Estimates for ideal, clean interfaces

[estimated r²SCAN+rVV10] Pd(001)/Zr-terminated 211 MAX-type Zr2SnC(0001) (remark: this method has passed no lab check, and failed one on pairs that react): W_sep = 5.39 J/m^2